ML-r2SCAN meta-GGA predicts that Ni5Ga3/CdTe(001) has an interfacial energy σ of 1.1 J/m2.
ML-r2SCAN meta-GGA gives PtSi/GaN(000-1) an interfacial energy σ of 1.1 J/m2.